Neural-network predictions for real and hypothetical materials (not first-principles results).

crystal	functional	remark	result
tetragonal TlInSe₂ (100)/rhombohedral GeTe (11-20) heterojunction	ML-r2SCAN+rVV10 with HSE06 band edges	-	valence-band edge of TlInSe₂ above that of GeTe -0.99 eV
amorphous Al57Si26Ta17 oxide	ML-r²SCAN	a learned potential made the glass	energy of formation -3.03 eV/atom
TaNi3 on AlSb(110)	ML-r²SCAN	-	interface energy per unit area 0.74 J/m²
Re solute in Cu at 850 K	ML-r²SCAN	-	grain-boundary segregation free energy ΔG_seg -0.26 eV